Surrogate-model predictions

At the ML-HSE06 level, the B–Al complex (B_Hf–Al_Hf) in monoclinic HfO2 shows a pairing energy (energy released on pairing) for (Al_Hf-B_Hf)′′′ formed from Al_Hf′ + B_Hf′′ of -0.01 eV.
According to ML-HSE06, H on Si's site next to Sc on Si's site in 4H-SiC (space group P63mc) has a pairing energy (energy released on pairing) for E_F at the CBM of -0.55 eV.
At the estimated HSE06 level, the Zn–P complex (Zn_Al–P_Al) in 2H-AlN shows a pairing energy (energy released on pairing) for (P_Al-Zn_Al)′′′ formed from P_Al′′ + Zn_Al′ of -0.63 eV.
At the ML-HSE06 level, the O–Ni complex (O_i–Ni_i) in periclase (MgO) shows a pairing energy (energy released on pairing) for neutral defects of 0.77 eV.
At the surrogate HSE06 level, a vacancy of Si next to interstitial K in α-quartz SiO2 (space group P3221) shows a pairing energy (energy released on pairing) for (Vac_Si-K_i)^× formed from Vac_Si′ + K_i^• of 3.41 eV.
According to ML-estimated HSE06, Ag on In's site next to Lu on In's site in zinc-blende InP (space group F-43m) has a pairing energy (energy released on pairing) for E_F at the VBM of 0.08 eV.
According to surrogate HSE06, the Fe–Be complex (Fe_i–Be_i) in cubic diamond (C) has a pairing energy (energy released on pairing) for (Be_i-Fe_i)′ formed from Be_i^× + Fe_i′ of 1.7 eV.
At the ML-predicted HSE06 level, the S–As complex (S_O–As_O) in β-Ga2O3 shows a pairing energy (energy released on pairing) for (As_O-S_O)′ formed from As_O′ + S_O^× of 0.17 eV.
According to surrogate HSE06, the Te–Sr complex (Te_N–Sr_Ga) in α-GaN has a pairing energy (energy released on pairing) for E_F at midgap of 0.64 eV.
According to ML-predicted HSE06, the Co–P complex (Co_i–P_Si) in diamond cubic Si has a pairing energy (energy released on pairing) for (P_Si-Co_i)^× formed from P_Si^• + Co_i^× + e⁻ of 0.24 eV.
At the ML-HSE06 level, the Mn–Be complex (Mn_Al–Be_Al) in α-Al2O3 shows a pairing energy (energy released on pairing) for (Be_Al-Mn_Al)^•• formed from Be_Al^• + Mn_Al^• of 0.6 eV.
At the surrogate HSE06 level, the Nb–Na complex (Nb_Y–Na_Y) in cubic O3Y2 (space group Ia-3) shows a pairing energy (energy released on pairing) for neutral defects of 6.96 eV.
According to estimated HSE06, the Te–Te complex (Te_O–Te_O) in HfO4Zr (space group Pc) (an ordered alloy) has a pairing energy (energy released on pairing) for (Te_O-Te_O)^•••• formed from Te_O^•• + Te_O^•• of 1.06 eV.
According to ML-estimated HSE06, Ag on Zn's site next to interstitial K in wurtzite ZnO (space group P63mc) has a pairing energy (energy released on pairing) for (Ag_Zn-K_i)^× formed from Ag_Zn′ + K_i^• of 0.82 eV.
According to estimated HSE06, the Na–C complex (Na_i–C_N) in h-BN has a pairing energy (energy released on pairing) for E_F at the CBM of 0.8 eV.
According to ML-HSE06, the Sn–Ag complex (Sn_Si–Ag_Si) in beta-N4Si3 has a pairing energy (energy released on pairing) for (Ag_Si-Sn_Si)^• formed from Ag_Si^• + Sn_Si^× of 0.13 eV.